Within ML-r²SCAN+rVV10, the (100) face of Rb2In2Te3Se (space group Pccn, orthorhombic) is found to have a valence band maximum below the vacuum level of 5.13 eV.